Crystal, Symmetry, Case, Functional, Remark, Result
sodium chromium vanadium oxide Na₃Cr₃VO₈, C2, "(011) slab, from the bulk band edges", ML-r2SCAN+U, -, ionization energy 4.00 eV
BeTe(001) with a Ta₅B₆ overlayer, -, -, ML-r2SCAN with HSE06 band edges, this method failed a lab check, electron barrier height 1.98 eV
calcium titanium ruthenium selenide CaTiRuSe₆, P3̄, -, ML-r2SCAN, -, unscreened plasma frequency 1.65 eV
β-Al0.5In0.25Ga1.25O3/β-AlGaO3 on β-Al0.75Ga1.25O3(001), -, -, an ML model of a dielectric-dependent hybrid+SOC, this method failed a lab check, CBM of β-AlGaO₃ relative to β-Al₀.₅In₀.₂₅Ga₁.₂₅O₃ 0.80 eV
BaTiO₃(110) [P4mm] with a TaN(100) [Fm3̄m] overlayer, -, -, ML-r2SCAN+rVV10 with HSE06 band edges, this method failed a lab check, electron barrier height 0.04 eV
Hf5Te3O19, P-1, (001) surface, an ML model of the study of adsorption in HSE06 (starting from r2SCAN's structures), -, energy of adsorption of NH₃ from the Heyd–Scuseria–Ernzerhof (HSE06) functional -1.49 eV
scandium gallium oxide Sc₃GaO₆, R3̄, arsenic dopant on a gallium site, ML-HSE06, further charges may be stable, (0/1+) level relative to the valence band maximum 3.41 eV
BAs(111)B [F4̄3m]/SrO(100) [Fm3̄m] interface, -, -, ML-r2SCAN+rVV10, this method failed a lab check, ideal work of separation 1.44 J/m2